README: all listed values are machine-learned estimates of what the stated method would give and should not be cited as calculations or measurements. Some random noise has been added.

Our estimated HSE06 hybrid DFT estimate of the binding energy of the complex for neutral pair from neutral constituents (positive if bound) for interstitial F next to interstitial Fe in 2H-WS2 (P63/mmc) is 1.98 eV.
What does estimated HSE06 hybrid DFT give for the binding energy of the complex for neutral pair from neutral constituents (positive if bound) of H on As's site next to Ni on B's site in cubic BAs (F-43m)? 2.54 eV.
Applied to F on Ge's site next to interstitial Nb in zinc-blende SiGe (F-43m, an ordered alloy), estimated HSE06 hybrid DFT gives the binding energy (positive if they attract) (between neutral defects) as 2.20 eV.
For the Au(111)/Mo-terminated MoB2(0001) (rhombohedral MoB2 type) stack with H impurities at 9.1e14 cm⁻² between the layers (remark: not checked against measurements), estimated r2SCAN meta-GGA gives the relaxed work of separation (cost per unit area of detaching the film, with the impurity on the more favourable face) as about 2.0 J m⁻².
Note that the estimated r2SCAN meta-GGA work of separation (relaxed separated slabs minus the joined interface, per unit area, with the impurity on its preferred side) for an interface holding N impurities at 8.5e14 cm⁻² between Rh(111) and Ga2O3(100) (β-gallia structure) (remark: not checked against measurements) is about 0.37 J m⁻².
Evaluating the binding energy for neutral defects (positive if bound) for a S interstitial defect paired with a Br-on-Sb substitution in zinc-blende GaSb with estimated HSE06 hybrid DFT gives about 1.9 eV.
For a Sc–vacancy defect pair (Sc_i–V_Ge) in α-quartz GeO2 (No. 152), estimated HSE06 hybrid DFT gives the E_bind (energy cost of separating the pair) for neutral pair from neutral constituents as about 9.77 eV.
Within estimated HSE06 hybrid DFT, the binding energy of the complex (energy cost of separating the pair) for neutral defects for a pair made of a Nb substitutional on In and the Pd interstitial (Nb_{In}–Pd_{i}) in InP comes to 1.4 eV.
In the case of a single Mo interstitial placed at the ZrNi3-on-Si(100) interface (remark: an idealized interface), the bulk-to-interface transfer energy (dopant energy at the best interface site minus that in the semiconductor) from estimated r2SCAN meta-GGA is about -2.4 eV.
For the relaxed work of adhesion for the Pt(001)/Si2N2O(110) (sinoite type) boundary decorated with 5.0 F atoms per square nanometre (remark: not checked against measurements), the estimated r2SCAN meta-GGA value is 1.00 J m⁻².
Modelling a substitutional Bi impurity at the O site neighboring W in an interstitial position in sinoite (Si2N2O) with estimated HSE06 hybrid DFT, one finds that the binding energy of the complex for neutral pair from neutral constituents (> 0 is attractive) is 3.9 eV.
Estimated r2SCAN meta-GGA interfacial work of separation (both surfaces relaxed, impurity retained by the one that binds it more strongly) for the interface between Cu(111) and Ti-terminated Ti2SC(0001) (211 MAX type) containing 6.5 atoms of F per square nanometre (remark: not checked against measurements): about 0.77 J m⁻².
